{"compound": "CaZn2Sb2", "space_group": "P-3m1, #164", "method": "ML-r2SCAN+rVV10", "hole effective mass [m0]": 0.26}
{"compound": "RbBaVF6", "space_group": "P3m1, #156", "method": "ML-r2SCAN+U", "hole effective mass [m0]": 32}
{"compound": "Ag3RhHfO5", "space_group": "Cc, #9", "method": "ML-r2SCAN+U", "hole effective mass [m0]": 3.2}
{"compound": "KSi3P3", "space_group": "Pbam", "method": "ML-r2SCAN+rVV10", "hole effective mass [m0]": 1.1}
{"compound": "C8H16N2O4", "space_group": "P2_1, #4", "method": "ML-r2SCAN+rVV10", "hole effective mass [m0]": 9}
{"compound": "K2GaP2", "space_group": "P2_1/c, #14", "method": "ML-r2SCAN+rVV10", "hole effective mass [m0]": 2.2}
{"compound": "Na2UTe2O10", "space_group": "P-1, #2", "method": "ML-DFT (r2SCAN)", "hole effective mass [m0]": 6}
{"compound": "Br3F5", "space_group": "Cm, #8", "method": "ML-r2SCAN+rVV10", "hole effective mass [m0]": 3.0}